Machine-learning estimates for possibly hypothetical materials (not first-principles results)

* Mg$_3$Ni$_3$O$_8$Sn (R-3m, #166): ML-r²SCAN+U effective mass (holes) 2.8 m_0
* TaAuIF3 (P1): ML-r2SCAN meta-GGA predicted energy gap 0.9 eV
* a-Y$_{38.7}$Ca$_{8.5}$O$_{25.3}$N$_{27.5}$: ML-r²SCAN with HSE06's shift (remark: a learned potential made the glass; this method failed a lab check) predicted optical band gap (Tauc) 2.8 eV
* nickel disilicide (110) (Fm-3m)/zinc orthostannate (001) (Imma) [spinel (100)] contact: ML-r²SCAN+rVV10 with HSE06 band edges (remark: this method failed a lab check) φ$_{Bn}$ 0.1 eV
* TaRh$_3$/silicon(111) interface, with interfacial Be: ML-r2SCAN meta-GGA interfacial energy -0.6 J/m^2
* Zr$_5$Ge$_3$/cadmium selenide (000-1) interface: ML-r2SCAN meta-GGA interfacial energy -0.5 J/m^2
* (110) SnTe$_4$Tl$_2$Zn surface (I-42m, #121): ML-r²SCAN+rVV10 valence band maximum below the vacuum level 4.5 eV
* BaHf$_{0.25}$Ti$_{0.75}$O$_3$/strontium titanate interface, strained to Ca$_{0.5}$Pb$_{0.5}$SnO$_3$ (001): an ML model of a dielectric-dependent hybrid+SOC (remark: this method failed a lab check) valence-band offset (BaHf$_{0.25}$Ti$_{0.75}$O$_3$ minus SrTiO$_3$) -0.3 eV
* rhodium(111) on top of Al-terminated titanium aluminum carbide 312 (0001): ML-r²SCAN+rVV10 (remark: this method failed a lab check) interface separation energy 4.9 J/m^2
* MgAl2S4 (Pnma), Ag on Mg's site: ML-r²SCAN with HSE06 band edges (remark: further charges may be stable) (0/−1) acceptor level above the valence band 1.3 eV
* PbZrO3/KTaO3 on SrZr0.5Hf0.5O3(001): an ML model of a dielectric-dependent hybrid+SOC (remark: this method failed a lab check) valence-band offset (PbZrO$_3$ minus KTaO$_3$) 0.7 eV
* AgAlSeS (Cc), Sb on Se's site, in the growth that favours it most: ML-r²SCAN with HSE06 band edges (remark: further charges may be stable) ΔH$_f$ (E$_F$ = E$_{VBM}$ + E$_g$/2) 1.5 eV